formula, functional, remark, interfacial work of separation [J m⁻²]
film of Na(110) on La-terminated La2SiO5(010) (X1 oxyorthosilicate type), ML-r²SCAN+rVV10, this method failed a lab check, 0.57
film of Cu3Au(111) on Y-terminated YB2(11−21) (aluminium diboride type), ML-r²SCAN+rVV10, this method failed a lab check, 2.49
film of W(110) on SrO-terminated SrTiO3(001) (cubic perovskite type), ML-r²SCAN+rVV10, this method failed a lab check, 1.15
film of Ru(0001) on ReO3(110) (rhenium trioxide type), ML-r²SCAN+rVV10, this method failed a lab check, 1.47
film of Cu3Au(111) on PbWO4(101) (scheelite type), ML-r²SCAN+rVV10, this method failed a lab check, 0.58
film of CuPd(110) on BaO(001) (rock salt type), ML-r²SCAN+rVV10, this method failed a lab check, 1.08
film of NiAl(110) on B-terminated W2B(001) (CuAl2 type), ML-r²SCAN+rVV10, this method failed a lab check, 3.57
film of CoAl(110) on LaOCl(001) (matlockite type), ML-r²SCAN+rVV10, this method failed a lab check, 0.35